Properties predicted by machine learning:

We ran ML-r²SCAN on orthorhombic Sr2GaSn in Amm2 and found that its plasma energy is 2.2 eV.
When Eu6Mg2In8CoCu3 in P2/m is calculated with ML-r²SCAN, the ρ(300 K) is 51 μΩ-cm.
When a SrZrO3/SrHf0.5Ti0.5O3 heterostructure, (001) orientation, at the in-plane lattice constant of LaScO3 is calculated with an ML model of a dielectric-dependent hybrid with spin–orbit coupling (remark: this method failed a lab check), the conduction band offset ΔEc (positive if lower in the first layer) is -0.9 eV.
We ran ML-r²SCAN+U on Mn3O2(BO3) in Pbam and found that its rigidity modulus is 54 GPa.